{"formula": "AuW on top of a-Al2O3, with 2 interfacial O atoms per nm²", "xc": "ML-r2SCAN meta-GGA", "remark": "a learned potential made the glass", "unrelaxed Wad [J/m²]": 1.6}
{"formula": "Ti3Pt on top of a-Al2O3, with 2 interfacial O atoms per nm²", "xc": "ML-r2SCAN meta-GGA", "remark": "a learned potential made the glass", "unrelaxed Wad [J/m²]": 3.3}
{"formula": "crystalline MoOs on top of a-ZrO2, with 7 interfacial O atoms per nm²", "xc": "ML-r2SCAN meta-GGA", "remark": "a learned potential made the glass", "unrelaxed Wad [J/m²]": 2.6}
{"formula": "MoRe on top of a-SiO2", "xc": "ML-r2SCAN meta-GGA", "remark": "a learned potential made the glass", "unrelaxed Wad [J/m²]": 1.8}
{"formula": "largely disordered Lu3Ba on amorphous ZrO2", "xc": "ML-r2SCAN meta-GGA", "remark": "a learned potential made the glass", "unrelaxed Wad [J/m²]": 4.7}
{"formula": "Sr3Ti on amorphous SiO2", "xc": "ML-r2SCAN meta-GGA", "remark": "a learned potential made the glass", "unrelaxed Wad [J/m²]": 3.1}
{"formula": "largely disordered PtY on top of a-HfO2, with 2 interfacial O atoms per nm²", "xc": "ML-r2SCAN meta-GGA", "remark": "a learned potential made the glass", "unrelaxed Wad [J/m²]": 3.8}
{"formula": "crystalline TaHf on amorphous ZrO2 with 2 O/nm² between them", "xc": "ML-r2SCAN meta-GGA", "remark": "a learned potential made the glass", "unrelaxed Wad [J/m²]": 4.1}
{"formula": "TcY on top of a-SiO2", "xc": "ML-r2SCAN meta-GGA", "remark": "a learned potential made the glass", "unrelaxed Wad [J/m²]": 2.5}
{"formula": "Ba3Ta on top of a-ZrO2", "xc": "ML-r2SCAN meta-GGA", "remark": "a learned potential made the glass", "unrelaxed Wad [J/m²]": 3.0}
{"formula": "NiCo on amorphous HfO2", "xc": "ML-r2SCAN meta-GGA", "remark": "a learned potential made the glass", "unrelaxed Wad [J/m²]": 2.0}
{"formula": "crystalline MoTiN2 on top of a-HfO2", "xc": "ML-r2SCAN meta-GGA", "remark": "a learned potential made the glass", "unrelaxed Wad [J/m²]": 2.0}
{"formula": "largely disordered HfCd on top of a-HfSiO4", "xc": "ML-r2SCAN meta-GGA", "remark": "a learned potential made the glass", "unrelaxed Wad [J/m²]": 2.0}
{"formula": "MgSi on top of a-ZrO2", "xc": "ML-r2SCAN meta-GGA", "remark": "a learned potential made the glass", "unrelaxed Wad [J/m²]": 2.4}
{"formula": "crystalline Rh3WN4 on amorphous HfO2 with 2 O/nm² between them", "xc": "ML-r2SCAN meta-GGA", "remark": "a learned potential made the glass", "unrelaxed Wad [J/m²]": 2.8}
{"formula": "largely disordered PtTi on top of a-HfSiO4", "xc": "ML-r2SCAN meta-GGA", "remark": "a learned potential made the glass", "unrelaxed Wad [J/m²]": 2.8}